Properties predicted by machine learning for known or invented materials (not simulated directly):

With ML-HSE, we obtain for orthorhombic BaS2SeZr in Pnma a high-frequency dielectric constant of 7.78.

Calculations on orthorhombic BrIn2LiS3 in Ima2 with ML-r²SCAN+rVV10 and HSE06 yield a high-frequency dielectric constant of 4.95.

With ML-r²SCAN, we obtain for monoclinic Ba2CaS6U in P21/c an ε_elec from r2SCAN of 5.95.

Calculations on monoclinic C6CoN6NaRb2 in P21/c with ML-HSE yield a high-frequency dielectric constant of 2.30.

Calculations on rhombohedral Bi2Ca3O18Ti3Y4 in R3 with ML-HSE yield a high-frequency dielectric constant of 4.51.

With ML-r²SCAN and r²SCAN+rVV10, we obtain for orthorhombic CaP4Sr2 in Fdd2 a high-frequency dielectric constant of 8.5.

Calculations on Cu2Ta4O11 in P-1 with ML-r²SCANh yield a high-frequency dielectric constant of 5.28.

With ML-HSE06, on the structure from r²SCAN+U, we obtain for orthorhombic FeMg3O8Si2 in Pmc21 a high-frequency dielectric constant of 2.86.

With ML-HSE, we obtain for Li2CuHgF8 in C2/m a high-frequency dielectric constant of 3.07.

Calculations on orthorhombic La3Li2O8V in Fmm2 with ML-HSE yield a high-frequency dielectric constant of 4.06.

With ML-r²SCAN, we obtain for monoclinic Cd7I19InPb2 in P21 an ε_elec from r2SCAN of 4.99.

With ML-HSE06, on the structure from r²SCAN+U, we obtain for MgNb2O5 in Cmcm an optical dielectric constant ε∞ calculated with HSE06 of 4.77.

Calculations on rhombohedral O8Pt3Sr2 in R-3m with ML-HSE yield a high-frequency dielectric constant of 4.70.

With ML-r²SCAN and HSE06, we obtain for cubic BaGd2O4 in Fd-3m a high-frequency dielectric constant of 3.59.

With ML-r²SCAN, we obtain for monoclinic F7SnY in P21/c a high-frequency dielectric constant of 2.19.

Calculations on orthorhombic GeLi2NiO4 in Imma with ML-HSE yield a high-frequency dielectric constant of 3.57.